Estimates, from a fitted model

For each compound: ML-estimated thermal conductivity [W/mK]; ML-estimated Debye temperature [K]; ML-estimated elastic modulus [GPa]; ML-estimated bulk modulus [GPa]; ML-estimated enthalpy of formation ΔH_f [eV/atom]
Na2Cd2Se3 (sodium cadmium selenide) 1.0, 199, 37.4, 30.9, -0.92
Mg(AsF6)2 (P-1) 2.1, 261, 30.1, 16.7, -2.55
CrCuGe2 (R3m) 12, 358, 141, 113, -0.03
Y3Al5Se12 (yttrium aluminum selenide) 1.6, 267, 64, 49.7, -1.48
Li2CoF4 (lithium cobalt fluoride) 3.0, 499, 84, 66, -2.83
Zn0.8Mg0.2Se 4.4, 266, 67, 61, -0.99
CuSe1.48S0.52 12, 257, 65, 74, -0.15
PrTaS (praseodymium tantalum sulfide) 11, 247, 124, 106, -1.29
K0.2Ag0.8InSe2 (potassium silver indium selenide) 0.55, 168, 37.4, 36.5, -0.56
Y0.9LiLu0.1F4 (yttrium lithium lutetium fluoride) 4.9, 418, 92, 82, -4.06
GaNiS2 (gallium nickel sulfide) 5.2, 314, 79, 71, -0.69
Ge2 K6 Se7 0.9, 176, 21.2, 17.4, -1.12
Ca4.8Nd0.2P3O12F (P6_3/m, No. 176) 2.0, 545, 110, 96, -3.36
Yb2Pt2S7 (ytterbium platinum sulfide) 6.2, 235, 77, 61, -1.11
As2 Hf1 Li2 O8 2.8, 421, 107, 73, -2.33
Sc0.2Yb1.8Si2O7 4.2, 500, 189, 152, -3.49
YPtAs2 (yttrium platinum arsenide) 7.8, 262, 120, 116, -1.01
Mg1 Sb1 Se1 2.4, 231, 54, 38.7, -0.81
AgAu2F7 (silver gold fluoride) 1.0, 182, 33.8, 31.8, -1.13
Hf1 Ni1 Si1 (F-43m, No. 216) 7.8, 438, 266, 182, -0.89
Rb4S5Tm2 1.2, 214, 43.2, 32.4, -1.87
PbBr1.8Cl0.2 0.40, 116, 21.8, 24.9, -1.00
K3GaSb2 1.1, 170, 22.2, 17.3, -0.50
NaZnSn2As3 1.6, 211, 50, 40.2, -0.27